Surrogate-model predictions for real and hypothetical materials (not calculations):

With ML-r²SCAN, we obtain for MgPdIn2 (space group Cmc21) a C44 of 26.4 GPa. With ML-r²SCAN, we obtain for Pr4Co2Sn5 (space group C2/m) a C44 of 45.1 GPa. Calculations on YIrSn2 (space group Cmcm) with ML-r²SCAN yield a C44 of 43.5 GPa. Calculations on TiPtBi (space group F-43m) with ML-r²SCAN yield a C44 of 29.3 GPa. With ML-r²SCAN, we obtain for Ca4MnCo2CuF18 (space group P3m1) a C44 of 26.0 GPa. Calculations on Y2CaRh (space group Cmcm) with ML-r2SCAN+rVV10 yield a C44 of 18.8 GPa. With ML-r²SCAN, we obtain for Ti4NiNS2 (space group P-3m1) a C44 of 104.3 GPa. With ML-r2SCAN+U, we obtain for Fe2RuSe3O15 (space group C2/m) a C44 of 32.9 GPa. Calculations on Li2Ti(IO3)6 (space group R-3) with ML-r²SCAN yield a C44 of 27.1 GPa. Calculations on Pr7V3 (space group P-421m) with ML-r²SCAN yield a C44 of 17.7 GPa. With ML-r2SCAN+rVV10, we obtain for C14H14CdN2O5 (space group P-1) a C44 of 9.1 GPa. With ML-r²SCAN, we obtain for Sc4IrCu2Al (space group R-3m) a C44 of 44.4 GPa. Calculations on La8CoZn2 (space group C2/m) with ML-r²SCAN yield a C44 of 16.4 GPa. Calculations on C20H13BrO5 (space group P-1) with ML-r²SCAN yield a C44 of 6.5 GPa. With ML-r²SCAN, we obtain for Sc6Ru5Ir (space group Immm) a C44 of 55.6 GPa. With ML-r²SCAN, we obtain for Na3BP2 (space group P21/c) a C44 of 12.3 GPa. Calculations on Sr2Ru5Ga9 (space group I4/mmm) with ML-r²SCAN yield a C44 of 82.3 GPa. Calculations on Pd2Ta9O6 (space group Pmm2) with ML-r²SCAN yield a C44 of 98.0 GPa. Calculations on EuH2 (space group Fm-3m) with ML-r²SCAN yield a C44 of 35.3 GPa. With ML-r2SCAN+rVV10, we obtain for Ca4PTe3 (space group Cmmm) a C44 of 22.8 GPa. Calculations on C2H12ClNNa2O8Pa2 (space group P21/m) with ML-r2SCAN+rVV10 yield a C44 of 16.4 GPa. With ML-r2SCAN+rVV10, we obtain for Sr5In2Bi2Se11 (space group R-3m) a C44 of 20.5 GPa. Calculations on LaVF5 (space group C2/c) with ML-r2SCAN+U yield a C44 of 20.5 GPa. With ML-r²SCAN, we obtain for InRhPt (space group Pnma) a C44 of 72.0 GPa.